To the reader: each result here is what a machine-learned model estimates the named functional would give, not a calculation or measurement. Some random noise has been added.

Surrogate HSE06 binding energy for F on the Ge sublattice adjacent to P substituting for Si in SiGe (F-43m) (remark: all defects neutral): 1.49 eV.
Estimated interstitial trapping energy for the complex formed when the Cr_i defect joins a dopant-vacancy complex of composition Sb2V in Si (Fd-3m) (remark: all defects neutral) (surrogate HSE06): about 2.64 eV.
The surrogate HSE06 number for the defect-defect binding energy of the nearest-neighbour pair of an extra Mn atom between lattice sites and substitutional Br on the Ge site in SiGe (remark: all defects neutral) is about 1.83 eV.
The pairing energy (isolated neutral defects minus neutral pair, positive if bound) obtained with surrogate HSE06 for SiGe containing one Sb atom in place of a host Si atom and Y at a site normally held by Si as nearest neighbours is 1.2 eV.
Applied to a single Br atom replacing Ge as a nearest neighbour of substitutional Cl on the Ge site in germanium, surrogate HSE06 gives the pair dissociation energy (energy needed to split the neutral pair into isolated neutral defects) as 2.5 eV.
Note that the surrogate HSE06 binding energy (separated minus paired, all defects neutral) for a single vanadium atom replacing Si and Ru at a site normally held by Si in adjacent positions in the SiGe, ordered as zinc blende (the real alloy is random) lattice is about 0.9 eV.
Our surrogate HSE06 estimate of the pairwise binding energy for the nearest-neighbour pair of a single Zr atom replacing Ge and interstitial Ta in germanium (remark: all defects neutral) is 2.0 eV.
The short answer is that the surrogate HSE06 neutral-state binding energy for a pair of adjacent defects in SiGe, ordered as zinc blende (the real alloy is random) comprising the O-on-Ge substitution and a single Fe atom replacing Si is about 1.9 eV.
For Sr substituting for Ge paired with the F_i defect at nearest-neighbour distance in SiGe (remark: all defects neutral), the pair binding energy expected from surrogate HSE06 is about 2.2 eV.
This section concerns the F_i defect added to a monovacancy with two Be substituted in its first shell in Ge, whose neutral-interstitial binding energy in surrogate HSE06 is 3.07 eV.
Next is a vacant site bordered by three Ga in substitutional positions in silicon after capturing a single Cu interstitial, where surrogate HSE06 puts the capture energy (drop in energy on adding one neutral interstitial to the neutral cluster) at about 2.1 eV.
In surrogate HSE06, the incremental interstitial binding energy associated with the Sc interstitial bound to a dopant-vacancy complex of composition In2V in Si (remark: all defects neutral) is 2.1 eV.
For a complex of one Nb atom in place of a host Ge atom and the Li_i defect at nearest-neighbour separation in SiGe, ordered as zinc blende (the real alloy is random), the pair dissociation energy (energy needed to split the neutral pair into isolated neutral defects) at the surrogate HSE06 level of theory is about 0.9 eV.
The surrogate HSE06 number for the neutral-state binding energy of the Ru_Ge substitutional defect as a nearest neighbour of the Cu_i defect in SiGe (F-43m) is 1.8 eV.
